CuNpSe2 in No. 12
functional: ML-r²SCAN
mean sound speed: 2.20 km/s

Ti17Mn9Nb6 in No. 141
functional: ML-r²SCAN
mean sound speed: 3.29 km/s

TaIn3Cu6Sn6Pt2 in No. 129
functional: ML-r²SCAN
mean sound speed: 2.26 km/s

BeIn4Bi2 in No. 65
functional: ML-r2SCAN+rVV10
mean sound speed: 1.180 km/s